Machine-learning estimates for possibly hypothetical materials (not simulated directly)

Formula  Space group  Method  Refractive index
Tl4Bi3Te5S14  F-43m  ML-r2SCAN+U and HSE06  3.10
Mg6V4Co3Ni2O24  Cc, monoclinic  ML-r2SCAN+U and HSE06  2.31
As2PSe3I3  R3, rhombohedral  ML-r2SCAN and r2SCAN+rVV10  2.83
Ca4B6O12Se  I-43m, cubic  ML-DFT (r2SCAN)  1.76
Li2Mn9SnO19  Cm, monoclinic  ML-r2SCAN and HSE06  2.32
Ta2VO6  C2/c, monoclinic  ML-hybrid DFT (HSE06)  2.17
MgHfF6  Fm-3m, cubic  ML-hybrid DFT (HSE06)  1.364
C3H3MnNaO6  P213  ML-hybrid DFT (HSE06)  1.487
YCl3  R-3, rhombohedral  ML-r2SCAN and r2SCAN+rVV10  1.69
Cu2ZnGeSe4  Pmn2_1, orthorhombic  ML-hybrid DFT (HSE06)  2.87
Ca2Si5O12  C222  ML-r2SCAN, of the electrons alone, at long wavelengths  1.616
SnWPO6  P4_2nm, tetragonal  ML-r2SCAN+U and HSE06  2.25
Ba4In2O2Se5  P2_1, monoclinic  ML-r2SCAN and r2SCAN+rVV10  2.25
Rb3BAs2  C2/c  ML-hybrid DFT (HSE06)  2.05
Tl3MoNF5  P1, triclinic  ML-hybrid DFT (HSE06)  1.99
Ba3Sc2Si2Se3S16  Pc, monoclinic  ML-hybrid DFT (HSE06)  2.29
SmMn(SO3)2Cl  P-1, triclinic  ML-r2SCAN+U and HSE06  1.73
Ca2AlNbO6  P2_1/c, monoclinic  ML-hybrid DFT (HSE06)  2.00
CeZrTi6O16  Cm, monoclinic  ML-r2SCAN, of the electrons alone, at long wavelengths  2.39
CuH2TeO2F4  Pmn2_1, orthorhombic  ML-hybrid DFT (HSE06)  1.653
CuBi2O4  P4122  ML-DFT (r2SCAN)  2.49
K2Mg3GeP4  R3  ML-r2SCANh, of the electrons alone, at long wavelengths  2.46
Sr9Nb3CoN10  P63/m  ML-DFT (r2SCAN)  2.48
Zn4SSe3  P-43m, cubic  ML-DFT (r2SCAN)  2.48
K2Al2Si3O10  Fdd2, orthorhombic  ML-DFT (r2SCAN)  1.513
YF3  P6_3/m, hexagonal  ML-hybrid DFT (HSE06)  1.514
K2Cd12Se12S3  Cm, monoclinic  ML-hybrid DFT (HSE06)  2.33
Ag3PtCl7  Cm, monoclinic  ML-DFT (r2SCAN)  2.27
Y3GaO6  Cmc2_1, orthorhombic  ML-hybrid DFT (HSE06)  1.91
TlOI  Pnma, orthorhombic  ML-r2SCAN and r2SCAN+rVV10  2.55
Sr6Ca2Hf4GeO18  P2/c, monoclinic  ML-r2SCAN, of the electrons alone, at long wavelengths  1.96
AgAlP2Se6  C2, monoclinic  ML-hybrid DFT (HSE06)  2.68